These calculated values have been blurred a little, so none is exact

Formula & Space group & Case & Theory & Remark & Result \\
\hline
α-quartz germanium oxide & P3$_1$21 & migration of the Au interstitial, q=+1 & approximate r²SCAN & - & migration energy along [0 0 1] 0.37 eV \\
rutile stannic oxide & P4$_2$/mnm & migration of the F interstitial, q=-1 & approximate HSE & - & migration energy along [0 0 1] 0.38 eV \\
hexagonal boron nitride & P6$_3$/mmc & migration of the Ge interstitial, q=+2 & approximate r²SCAN & - & energy barrier for migration within the (0 0 1) plane 0.5 eV \\
fcc platinum & Fm$\bar{3}$m & diffusion of Pt-site Sn via Pt vacancies & approximate r²SCAN & - & migration barrier for 3D diffusion 2.02 eV \\
monoclinic zirconium oxide & P2$_1$/c & diffusion of O-site Cl via O vacancies, q=+3 & approximate r²SCAN & - & energy barrier for migration within the (1 0 0) plane 2.29 eV \\
rhombohedral yttrium oxyfluoride & R$\bar{3}$m & migration of the Br interstitial, q=+1 & approximate r²SCAN & - & migration barrier for 3D diffusion 2.36 eV \\
wurtzite gallium(III) nitride & P6$_3$mc & diffusion of Ga-site Fe via Ga vacancies, q=-3, unpaired electrons: 5 & approximate r²SCAN & - & energy barrier for migration within the (0 0 1) plane 2.08 eV \\
hcp titanium & P6$_3$/mmc & diffusion of Ti-site In via Ti vacancies & approximate r²SCAN & - & energy barrier for migration within the (0 0 1) plane 0.41 eV \\
Sc2O3 & Ia-3 & C migration by the interstitial mechanism, bixbyite, charge +4 & approximate HSE & - & migration barrier for 3D diffusion 2.61 eV \\
fluorite-type cobalt disilicide & Fm$\bar{3}$m & diffusion of Co-site vanadium via Co vacancies & approximate r²SCAN & The search reached its limit of time before it had tried every likely hop, so a lower path is likelier than usual & migration barrier for 3D diffusion 2.64 eV \\
zinc-blende aluminum arsenide & F$\bar{4}$3m & migration of the Pd interstitial, q=0 & approximate HSE & The lowest form's or the saddle's largest moves, in the smaller cell and then in HSE06, add up to over 0.8 Å, so HSE06's value is less sure & migration barrier for 3D diffusion 0.32 eV \\
bulk 2H-tungsten diselenide & P6$_3$/mmc & migration of the Ti interstitial, q=+2, unpaired electrons: 2 & approximate r²SCAN & r2SCAN's barrier changed by -0.13 eV from the smaller supercell to the larger, so it may not be converged in the cell's size & energy barrier for migration within the (0 0 1) plane 0.43 eV \\
HfZrO4 & Pc & Zn migration by the interstitial mechanism, ordered ferroelectric, charge +2 & approximate r²SCAN & - & migration energy along [1 0 0] 1.24 eV \\
zinc-blende boron arsenide & F$\bar{4}$3m & migration of the Na interstitial, q=+1 & approximate r²SCAN & - & migration barrier for 3D diffusion 2.46 eV \\
ordered zinc-blende SiGe & F$\bar{4}$3m & migration of the W interstitial, q=0 & approximate r²SCAN & At the highest saddle the closed shell isn't the lowest electronic state; If the spin changes on the way, to 2 unpaired electrons, the barrier in r2SCAN could be as low as 2.16 eV; If the spin changes on the way, to 2 unpaired electrons, the barrier in HSE06 could be as low as 2.18 eV; If the spin changes on the way, to 4 unpaired electrons, the barrier in r2SCAN in the smaller cell could be as low as 2.20 eV & migration barrier for 3D diffusion 2.64 eV \\
Al2O3 & R-3c & Ni migration by the interstitial mechanism, corundum, charge +2, unpaired electrons: 2 & approximate r²SCAN & By the program's test, r2SCAN's top is a crossing of two electronic states, and not a smooth saddle & migration barrier for 3D diffusion 3.35 eV \\